formula & functional & remark & result \\
\hline
Al0.0625Ga0.9375P/Al0.5Ga0.5P heterojunction, strained to GaAs (001) & ML-HSE06+SOC & this method failed a lab check & CBO (Al0.5Ga0.5P − Al0.0625Ga0.9375P) -0.11 eV \\
GaAs/In0.5Al0.5As heterojunction, strained to In0.3125Ga0.6875P (110) & ML-HSE06+SOC & this method failed a lab check & CBO (In0.5Al0.5As − GaAs) -0.22 eV \\
In0.5625Ga0.4375As/In0.875Al0.125As0.5625P0.4375 heterojunction, strained to In0.125Al0.875Sb (110) & ML-HSE06+SOC & this method failed a lab check & CBO (In0.875Al0.125As0.5625P0.4375 − In0.5625Ga0.4375As) 0.32 eV \\
In0.3125Ga0.6875P/ZnSe heterojunction, strained to GaAs0.625Sb0.375 (110) & ML-HSE06+SOC & this method failed a lab check & CBO (ZnSe − In0.3125Ga0.6875P) 0.05 eV \\
Cd0.3125Mg0.6875Se/InP heterojunction, strained to InP (001) & ML-HSE06+SOC & this method failed a lab check & CBO (InP − Cd0.3125Mg0.6875Se) -0.39 eV \\
In0.5625Ga0.4375As0.1875P0.8125/Al0.9375Ga0.0625As0.4375Sb0.5625 heterojunction, strained to GaSb (110) & ML-HSE06+SOC & this method failed a lab check & CBO (Al0.9375Ga0.0625As0.4375Sb0.5625 − In0.5625Ga0.4375As0.1875P0.8125) 1.05 eV \\
In0.125Al0.0625Ga0.8125As/Al0.4375Ga0.5625As0.75Sb0.25 heterojunction, strained to AlP0.5Sb0.5 (001) & ML-HSE06+SOC & this method failed a lab check & CBO (Al0.4375Ga0.5625As0.75Sb0.25 − In0.125Al0.0625Ga0.8125As) 0.53 eV \\
In0.75Ga0.25As/In0.125Ga0.875As heterojunction, strained to GaP (001) & ML-HSE06+SOC & this method failed a lab check & CBO (In0.125Ga0.875As − In0.75Ga0.25As) 0.52 eV \\
Ge0.96875Sn0.03125/In0.25Al0.75P heterojunction, strained to GaAs (001) & ML-HSE06+SOC & this method failed a lab check & CBO (In0.25Al0.75P − Ge0.96875Sn0.03125) -0.10 eV \\
In0.3125Ga0.6875As/In0.4375Al0.5625As0.875Sb0.125 on InP(001) & ML-HSE06+SOC & this method failed a lab check & CBO (In0.4375Al0.5625As0.875Sb0.125 − In0.3125Ga0.6875As) 0.55 eV \\
In0.25Al0.75As/Si0.78125Ge0.21875 heterojunction, strained to GaAs (110) & ML-HSE06+SOC & this method failed a lab check & CBO (Si0.78125Ge0.21875 − In0.25Al0.75As) -0.33 eV \\
In0.625Al0.375As0.3125P0.6875/In0.375Al0.625As0.125P0.875 heterojunction, strained to GaAs0.625Sb0.375 (001) & ML-HSE06+SOC & this method failed a lab check & CBO (In0.375Al0.625As0.125P0.875 − In0.625Al0.375As0.3125P0.6875) -0.10 eV \\
In0.875Ga0.125As0.875Sb0.125/In0.1875Al0.8125Sb heterojunction, strained to GaSb (001) & ML-HSE06+SOC & this method failed a lab check & CBO (In0.1875Al0.8125Sb − In0.875Ga0.125As0.875Sb0.125) 1.37 eV \\
GaAs0.6875Sb0.3125/ZnS0.25Te0.75 heterojunction, strained to GaAs (001) & ML-HSE06+SOC & this method failed a lab check & CBO (ZnS0.25Te0.75 − GaAs0.6875Sb0.3125) 0.42 eV \\
Si0.09375Ge0.90625/In0.5Al0.25Ga0.25P heterojunction, strained to GaAs (001) & ML-HSE06+SOC & this method failed a lab check & CBO (In0.5Al0.25Ga0.25P − Si0.09375Ge0.90625) 0.26 eV \\
Hg0.5Mg0.5Te/CdTe heterojunction, strained to Cd0.5Mg0.5Te (110) & ML-HSE06+SOC & this method failed a lab check & CBO (CdTe − Hg0.5Mg0.5Te) 0.20 eV \\
CdS0.75Te0.25/ZnS0.625Se0.375 heterojunction, strained to InP (110) & ML-HSE06+SOC & this method failed a lab check & CBO (ZnS0.625Se0.375 − CdS0.75Te0.25) 0.35 eV \\
In0.3125Ga0.6875As/In0.1875Al0.8125As0.75Sb0.25 heterojunction, strained to InP (001) & ML-HSE06+SOC & this method failed a lab check & CBO (In0.1875Al0.8125As0.75Sb0.25 − In0.3125Ga0.6875As) 0.87 eV \\
GaAs0.875P0.125/GaAs heterojunction, strained to Si (001) & ML-HSE06+SOC & this method failed a lab check & CBO (GaAs − GaAs0.875P0.125) -0.03 eV \\
AlAs/In0.5Ga0.5As heterojunction, strained to InP (001) & ML-HSE06+SOC & this method failed a lab check & CBO (In0.5Ga0.5As − AlAs) -0.59 eV \\
Al0.1875Ga0.8125P/Al0.1875Ga0.8125As heterojunction, strained to GaAs (001) & ML-HSE06+SOC & this method failed a lab check & CBO (Al0.1875Ga0.8125As − Al0.1875Ga0.8125P) 0.14 eV \\
AlAs0.9375Sb0.0625/Ge on Si0.75Ge0.25(001) & ML-HSE06+SOC & this method failed a lab check & CBO (Ge − AlAs0.9375Sb0.0625) 0.28 eV \\
InP/Al0.625Ga0.375As0.125Sb0.875 heterojunction, strained to InAs (001) & ML-HSE06+SOC & this method failed a lab check & CBO (Al0.625Ga0.375As0.125Sb0.875 − InP) 0.91 eV \\
GaP/Al0.25Ga0.75P heterojunction, strained to GaAs (001) & ML-HSE06+SOC & this method failed a lab check & CBO (Al0.25Ga0.75P − GaP) -0.04 eV \\
In0.5Ga0.5As0.75P0.25/In0.125Ga0.875As0.125Sb0.875 heterojunction, strained to InP (001) & ML-HSE06+SOC & this method failed a lab check & CBO (In0.125Ga0.875As0.125Sb0.875 − In0.5Ga0.5As0.75P0.25) 0.54 eV \\
Si0.03125Ge0.96875/Si0.71875Ge0.28125 heterojunction, strained to Si0.59375Ge0.40625 (001) & ML-HSE06+SOC & this method failed a lab check & CBO (Si0.71875Ge0.28125 − Si0.03125Ge0.96875) -0.39 eV \\
In0.9375Ga0.0625As0.9375P0.0625/Al0.4375Ga0.5625As0.6875P0.3125 heterojunction, strained to GaAs (110) & ML-HSE06+SOC & this method failed a lab check & CBO (Al0.4375Ga0.5625As0.6875P0.3125 − In0.9375Ga0.0625As0.9375P0.0625) 0.84 eV \\
In0.4375Al0.5625As0.375P0.625/Ge0.875Sn0.125 heterojunction, strained to GaAs (001) & ML-HSE06+SOC & this method failed a lab check & CBO (Ge0.875Sn0.125 − In0.4375Al0.5625As0.375P0.625) -0.26 eV \\
Al0.8125Ga0.1875As/In0.8125Ga0.1875P heterojunction, strained to InP (001) & ML-HSE06+SOC & this method failed a lab check & CBO (In0.8125Ga0.1875P − Al0.8125Ga0.1875As) -0.35 eV \\
Al0.25Ga0.75N/In0.125Al0.5Ga0.375N heterojunction, strained to AlN (0001) & ML-HSE06+SOC & this method failed a lab check & CBO (In0.125Al0.5Ga0.375N − Al0.25Ga0.75N) -0.19 eV \\
In0.5625Al0.25Ga0.1875As0.25P0.75/InP heterojunction, strained to GaSb (110) & ML-HSE06+SOC & this method failed a lab check & CBO (InP − In0.5625Al0.25Ga0.1875As0.25P0.75) -0.09 eV \\
Zn0.25Cd0.75Se/CdSe0.5Te0.5 heterojunction, strained to InP (001) & ML-HSE06+SOC & this method failed a lab check & CBO (CdSe0.5Te0.5 − Zn0.25Cd0.75Se) 0.20 eV \\